Surrogate-model predictions

V(110)/GaF₃(011̄2); surrogate r2SCAN+rVV10 (remark: this method failed a lab check: work of separation); work per unit area to separate the interface into two free surfaces 2.1 J m⁻²